Estimated by a model fitted to DFT

## TmTl(110) [Pm3̄m] on Y₂BiO₂(001) [I4/mmm]
ML-estimated r2SCAN+rVV10 results
work of separation: 1.99 J/m²

## F-43m SiC(100) on Cmce Ba2PdF6(100)
ML-estimated r2SCAN+rVV10 results
work of separation: 3.54 J/m²

## trinickel silicide (111) [Pm3̄m] on indium(101) [I4/mmm]
ML-estimated r2SCAN+rVV10 results
work of separation: 2.33 J/m²

## iridium oxide (100) [P4₂/mnm] on calcium oxide (100) [Fm3̄m]
ML-estimated r2SCAN+rVV10 results
remark: this method failed a lab check: work of separation
work of separation: 0.98 J/m²

## copper germanide (001) [Pmmn] on RuAl₂(101) [Fddd]
ML-estimated r2SCAN+rVV10 results
remark: this method failed a lab check: work of separation
work of separation: 3.03 J/m²

## interface between CuZn(110) and rock salt-structured hafnium nitride (110)
ML-estimated r2SCAN+rVV10 results
remark: this method has passed no lab check, and failed one on pairs that react
work of separation: 2.76 J/m²

## interface between Pt₃Sn(111) and molybdenum disilicide-structured tungsten disilicide (110)
ML-estimated r2SCAN+rVV10 results
remark: this method has passed no lab check, and failed one on pairs that react
work of separation: 3.62 J/m²

## potassium fluoride (100) [Fm3̄m] on tungsten trioxide (001) [P4/nmm]
ML-estimated r2SCAN+rVV10 results
work of separation: 0.14 J/m²

## manganese arsenide (101̄0) [P6₃/mmc] on tin dioxide (110) [P4₂/mnm]
ML-estimated r2SCAN+rVV10 results
remark: this method failed a lab check: work of separation
work of separation: 1.19 J/m²

## tantalum diboride (101̄1) [P6/mmm] on nickel nitride (0001) [P6₃22]
ML-estimated r2SCAN+rVV10 results
work of separation: 4.24 J/m²

## P4/mcc TaTe4(100) on I-4 BAsO4(100)
ML-estimated r2SCAN+rVV10 results
remark: this method failed a lab check: work of separation
work of separation: 0.25 J/m²

## dititanium carbide (111) [Fd3̄m] on titanium hydride (101) [I4/mmm]
ML-estimated r2SCAN+rVV10 results
work of separation: 3.93 J/m²